Approximate values: calculated results with some random noise added.

Approximate r2SCAN | H migration by the interstitial mechanism in GeO2 (P42/mnm, rutile, charge +1) | ΔE<sub>m</sub> ([0 0 1] direction) | about 0.4 eV
With the approximate HSE06 functional, the pairing energy (isolated defects minus complex) for Fermi level at the valence band maximum for a S atom occupying an O lattice site neighboring an In atom occupying a Zn lattice site in zinc oxide (ZnO) (remark: the host may rearrange around S_O(+2)) works out to -0.5 eV.
The metastable charge-state transition level (2+/3+) under the CBM for a missing P atom in indium phosphide (InP), according to approximate HSE06, is about 0.8 eV.
For Sr(001) on C(111) (diamond structure), the Schottky barrier height for electrons at the approximate r2SCAN+rVV10 with HSE06 band edges level of theory is 3.84 eV.
The predicted impurity transfer energy from bulk GaN to bulk Al<sub>0.25</sub>Ga<sub>0.75</sub>N for cadmium substituted for aluminum or gallium at the interface between Al<sub>0.25</sub>Ga<sub>0.75</sub>N and the GaN(0001) substrate (2D concentration of 2.85×10¹⁴ atoms per cm²), using approximate HSE06, is -0.1 eV.
We consider silicon contacted by amorphous Ti<sub>0.50</sub>Si<sub>0.50</sub> (sample 22) with Ga in place of Si at site 2 of plane 3 (4 neighboring Si atoms), for which the approximate r2SCAN (VASP, relaxed) segregation energy E<sub>seg</sub> from the bulk is -0.41 eV.
For the metastable charge-state transition level (0/+) referenced to the VBM for a missing O atom neighboring a Ti atom occupying a Hf lattice site in ferroelectric orthorhombic hafnium oxide, the approximate HSE06 value is about 4.77 eV.
The predicted Schottky barrier height for electrons for the Cr<sub>3</sub>Ge/H-terminated diamond(111) interface (remark: this method failed its lab check), using approximate r2SCAN with HSE06 band edges, is about 4.3 eV.
The approximate HSE06 prediction for the acceptor ionization energy (-/0) of a Ge atom occupying a Zr lattice site neighboring an Al atom occupying a Zr lattice site in monoclinic zirconia is 1.2 eV.
Next is a GaGeTe/GeSe van der Waals heterostructure (remark: this method failed a lab check: barrier for holes), where approximate r2SCAN+rVV10 with HSE06 band edges puts the valence band offset (GeSe relative to GaGeTe) at 0.29 eV.
Evaluating the charge-state transition level (+/3+) under the CBM for a native Si interstitial neighboring As on a lattice site in silicon (Si) with approximate HSE06 gives 0.8 eV.
For Ti diffusing interstitially in ordered ferroelectric Hf<sub>0.5</sub>Zr<sub>0.5</sub>O<sub>2</sub> (q=+4) (remark: The lowest form's or the saddle's largest moves, in the smaller cell and then in HSE06, add up to over 0.8 Å, so HSE06's value is less sure), the ΔE<sub>m</sub> ([1 0 0] direction) expected from approximate HSE06 is about 3.0 eV.
Estimated conduction band offset (CaO relative to OsAl<sub>2</sub>) for the CaO(100) [Fm-3m]/OsAl<sub>2</sub>(001) [I4/mmm] heterointerface (approximate r2SCAN+rVV10 with HSE06 band edges): 0.3 eV.
The short answer is that the approximate r2SCAN+rVV10 with HSE06 band edges conduction band offset (NaCl relative to CuInSe<sub>2</sub>) for Fm-3m NaCl(100) on I-42d CuInSe2(110) is 2.25 eV.
Next is a Mg atom occupying an Al lattice site neighboring a Ca atom occupying an Al lattice site in aluminum nitride (AlN), where approximate r2SCAN puts the lowest energy found relative to the nearest-neighbour configuration for defects 4.37 Å apart in charge state -2 at about -0.28 eV.
